Machine-learning estimates, not calculations

crystal & symmetry & system & method & remark & result \\
\hline
diamond-cubic Ge & Fd-3m & interstitial Cu next to interstitial vanadium (V, which isn't a vacancy) & ML-hybrid DFT (HSE06) & - & E$_b$ for E$_F$ = E$_v$ + E$_g$/2 (energy released on pairing) 0.16 eV \\
GeO2 & P3121 & I migration by the vacancy mechanism, α-quartz, on O's site, paired with a vacancy of O, charge -1 & surrogate DFT (r2SCAN) & - & migration barrier 3.72 eV \\
wurtzite BeO & P63mc & vacancy of O next to interstitial vanadium (V, which isn't a vacancy) & surrogate hybrid DFT (HSE06) & - & E$_b$ for neutral defects (energy released on pairing) 2.87 eV \\
diamond cubic Si & Fd$\bar{3}$m, no. 227 & Te$_\text{Si}$–Co$_\text{i}$ pair & surrogate hybrid DFT (HSE06) & - & E$_b$ for Te$_\text{Si}$[0] + Co$_\text{i}$[0] ⇌ (Te$_\text{Si}$-Co$_\text{i}$)[0] (energy released on pairing) 0.45 eV \\
beta-Ga$_2$O$_3$ & C2/m, no. 12 & As$_\text{O}$–V$_\text{Ga}$ pair & surrogate hybrid DFT (HSE06) & shallow levels aren't counted & (4+/2+) charge transition level above the VBM 2.18 eV \\
α-quartz SiO$_2$ & - & interstitial C (C$_\text{i}$) diffusion, q = -2 & ML-DFT (r2SCAN) & - & migration barrier 2.06 eV \\
HfO2 & Pca21 & Lu on Hf's site next to W on Hf's site & ML-predicted hybrid DFT (HSE06) & shallow levels aren't counted & (1+/0) charge transition level below the CBM 2.91 eV \\
zinc-blende CdTe & - & V$_\text{Te}$–Cr$_\text{i}$ pair & ML-estimated hybrid DFT (HSE06) & - & E$_b$ for V$_\text{Te}$[0] + Cr$_\text{i}$[0] ⇌ (V$_\text{Te}$-Cr$_\text{i}$)[0] (energy released on pairing) 0.84 eV \\
wurtzite ZnO & P63mc & interstitial Cu next to interstitial H & ML-estimated hybrid DFT (HSE06) & - & E$_b$ for Cu$_\text{i}$[1+] + H$_\text{i}$[1+] ⇌ (Cu$_\text{i}$-H$_\text{i}$)[2+] (energy released on pairing) -0.3 eV \\
cubic GaAs & - & P$_\text{Ga}$–Si$_\text{Ga}$ pair & surrogate hybrid DFT (HSE06) & shallow levels aren't counted & (3+/1+) charge transition level above the VBM 0.49 eV \\
rhombohedral LaAlO$_3$ & - & Cu$_\text{Al}$–Sb$_\text{La}$ pair & ML-predicted hybrid DFT (HSE06) & shallow levels aren't counted & (2−/4−) charge transition level above the VBM 4.89 eV \\
rock-salt TiN & - & vacancy-assisted diffusion of substitutional Te on N sites & ML-DFT (r2SCAN) & - & migration barrier 4.13 eV \\